Estimated by a model fitted to DFT

Formula  Functional  Remark  Work of interfacial separation [J m⁻²]
I4/m Ti5Se4(100) on P-4m2 AlGaAs2(112) [zincblende (110)]  ML-r2SCAN+rVV10  this method failed a lab check: work of separation  0.39
Th(110) [Fm-3m] grown on TiN(100) [Fm-3m]  ML-r2SCAN+rVV10  -  1.69
Ti3B4(001) [Immm] grown on LaFeO3(100) [Pnma]  ML-r2SCAN+rVV10  this method failed a lab check: work of separation  2.79
ScPd3(100) [Pm-3m] grown on CdS(100) [F-43m]  ML-r2SCAN+rVV10  this method failed a lab check: work of separation  2.49